Machine-learning estimates, not calculations

When a lanthanum tristannide (111)/indium(I) iodide (010) stack is calculated with ML-estimated r2SCAN+rVV10 (remark: this method failed a lab check: work of separation), the work of separation is 0.55 J/m².
When an InGaAs2(112) [zincblende (110)]/zinc selenide (110) stack is calculated with ML-estimated r2SCAN+rVV10, the work of separation is 1.24 J/m².
We ran ML-estimated r2SCAN+rVV10 on a palladium(100)/KPrS2(0001) stack (remark: this method failed a lab check: work of separation) and found that its work of separation is 0.56 J/m².
When a Hf3Ge(100)/hafnium(0001) stack is calculated with ML-estimated r2SCAN+rVV10, the work of separation is 3.64 J/m².
When Im-3 IrP3(110) on P4mm BaTiO3(110) is calculated with ML-estimated r2SCAN+rVV10, the work of separation is 1.2 J/m².
We ran ML-estimated r2SCAN+rVV10 on a tetragonal molybdenum dioxide (101)/lanthanum copper oxyselenide (100) stack (remark: this method failed a lab check: work of separation) and found that its work of separation is 1.45 J/m².
When a Ta5N6(0001)/Sb2Te(0001) stack is calculated with ML-estimated r2SCAN+rVV10, the work of separation is 1.84 J/m².
We ran ML-estimated r2SCAN+rVV10 on Fm-3m Pb(111) on Fd-3m YRh2(111) and found that its work of separation is 2.46 J/m².